Surrogate-model predictions for possibly hypothetical materials

triclinic Th13N14 (P-1, triclinic) was studied in ML-r2SCAN meta-GGA, where its plasma frequency ω_p equals 3.68 eV.
The (31-1) surface of Sr3Ga2Ge4 (C2/m) was studied in ML-r2SCAN meta-GGA, where its electron work function equals 3.53 eV.
Within ML-HSE06+SOC, the Al0.8125Ga0.1875As0.0625Sb0.9375/Mg0.9375Hg0.0625Se interface, (001) orientation, at the in-plane lattice constant of AlP0.125Sb0.875 (remark: this method failed a lab check) is found to have a band offset VBM(first layer) − VBM(second layer) of 1.92 eV.
the Ga0.25In0.75As/Al0.375Ga0.625As0.5625Sb0.4375 interface, (110) orientation, at the in-plane lattice constant of InP was studied in ML-HSE06+SOC (remark: this method failed a lab check), where its band offset VBM(first layer) − VBM(second layer) equals -0.10 eV.
Within ML-r²SCAN+rVV10, NiSb7Te16F48 (P1) is found to have a modulus of rigidity of 7.8 GPa.
Within ML-r2SCAN meta-GGA, monoclinic PtSi2O6 (C2/c, monoclinic) is found to have an average electron effective mass of 3.1 m₀.
amorphous Al59Sb41 oxide was studied in ML-r²SCAN+rVV10 (remark: a learned potential made the glass), where its formation energy E_f equals -2.41 eV/atom.
A neutral vacancy on the Zn sublattice (VZn) in hexagonal Sr2Mg12Zn7 (P-6, hexagonal) (Zn-rich regime) was studied in ML-r2SCAN meta-GGA, where its defect formation energy equals 0.60 eV.
Within ML-r2SCAN meta-GGA, orthorhombic Ti2TaSn (Cmcm, orthorhombic) (remark: without LO-TO splitting) is found to have a highest optical phonon frequency at Γ of 287 cm^-1.
the Ti3Tc/ZrO2 interface, interfacial oxygen 2 nm⁻² was studied in ML-r2SCAN meta-GGA (remark: a learned potential made the glass), where its work of separation with slabs frozen at the interface geometry equals 4.25 J m⁻².
the rhombohedral ZnCO3(10-14)/rhombohedral AlF3(10-14) heterointerface was studied in ML-r²SCAN+rVV10 with HSE06 band edges, where its band offset VBM(film) − VBM(substrate) equals 3.24 eV.
Within ML-r²SCAN with HSE06 band edges, a Ca-for-Ag substitution (CaAg) in cubic Ag3AuSeS (I2_13, cubic) (in the growth regime where the defect forms most readily) (remark: further charges may be stable) is found to have a defect formation energy E^f for a mid-gap Fermi level of 0.83 eV.